Surrogate-model predictions

2H-WS2 [P6_3/mmc, #194], Hf_W–P_S center
functional: ML-predicted HSE
pair binding energy (> 0 is attractive) for neutral pair from neutral constituents: 0.34 eV

corundum (Al2O3), Fe_Al–Y_Al center
functional: estimated HSE
remark: shallow levels aren't counted
E(-1/-2) - E_VBM: 7.35 eV

monoclinic Ga2O3, P_Ga–H_i center
functional: ML-estimated HSE
pair binding energy (> 0 is attractive) for neutral pair from neutral constituents: 0.85 eV

polar orthorhombic HfO2, tellurium–vacancy pair moving on the oxygen sublattice, neutral charge state
functional: ML-estimated r²SCAN
migration barrier: 3.05 eV

alpha-Ge, B_Ge–Cu_i center
functional: ML-estimated HSE
pair binding energy (> 0 is attractive) for neutral pair from neutral constituents: 1.13 eV

ZnTe [F-43m], Ga on Te's site next to interstitial N
functional: estimated HSE
pair binding energy (> 0 is attractive) for Ga_Te (q = 0) + N_i (q = 0) ⇌ (Ga_Te–N_i) (q = 0): 1.12 eV

4H-SiC, beryllium-on-carbon substitution complexed with a vanadium-on-silicon substitution
functional: estimated HSE
remark: shallow levels aren't counted
E(+1/0) - E_VBM: 0.44 eV

zinc-blende AlAs [F-43m], La on Al's site next to interstitial Na
functional: ML-HSE
pair binding energy (> 0 is attractive) for La_Al (q = 0) + Na_i (q = +1) ⇌ (La_Al–Na_i) (q = +1): 0.2 eV

HfSiO4 [I41/amd], Mn on Hf's site next to W on Si's site
functional: surrogate HSE
pair binding energy (> 0 is attractive) for Mn_Hf (q = -2) + W_Si (q = 0) ⇌ (Mn_Hf–W_Si) (q = -2): 0.64 eV

cubic GaAs, Cl_As–Mo_Ga center
functional: estimated HSE
pair binding energy (> 0 is attractive) for neutral pair from neutral constituents: 1.08 eV

bixbyite In2O3 [Ia-3], Hf on In's site next to W on In's site
functional: ML-estimated HSE
pair binding energy (> 0 is attractive) for Hf_In (q = +1) + W_In (q = +3) + e⁻ ⇌ (Hf_In–W_In) (q = +3): -0.53 eV

quartz (SiO2) [P3_221, #154], Al_Si–Va_Si center
functional: ML-HSE
remark: shallow levels aren't counted
E_CBM - E(-3/-4): 1.67 eV